AgLi3(NO3)4 [R32] by ML-r2SCAN meta-GGA → mean electron effective mass 3 electron masses
La2TeO6 [C2/c] by ML-r2SCAN meta-GGA → mean electron effective mass 0.8 electron masses
LuLiS2 [I41/amd] by ML-r2SCAN meta-GGA → mean electron effective mass 0.4 electron masses
C15H8Cl5LiO [P-1] by ML-r²SCAN+rVV10 → mean electron effective mass 5 electron masses